# ML estimates for materials that may not exist (not first-principles results)

BN (#160), H interstitial (H_i) by ML-r²SCAN+rVV10, against HSE06's band edges => defect's deepest level, from the nearer band edge 2.5 eV
Cs2Ge2Se5 (#20) by ML-r²SCAN + SOC => conduction spin splitting 0 meV
Al2Nb3 (#136) by ML-r2SCAN => vibrational free energy (100 K) 41 meV/atom
Ba2SiS (#63) by ML-r²SCAN+rVV10 => predicted band gap with spin-orbit coupling 0.0 eV